1. Ca4In3SnPd6 in C2/m: ML-r2SCAN meta-GGA transverse sound velocity 1.93 km s⁻¹
2. V$_3$NSe$_7$ in #11: ML-r2SCAN meta-GGA transverse sound velocity 1.79 km s⁻¹
3. AlZr$_4$Ge$_7$ in #119: ML-r2SCAN meta-GGA transverse sound velocity 3.48 km s⁻¹
4. Ca$_6$Y$_4$Mn$_2$Cr$_3$P$_{20}$Pd$_{15}$ in #5: ML-r2SCAN meta-GGA transverse sound velocity 2.79 km s⁻¹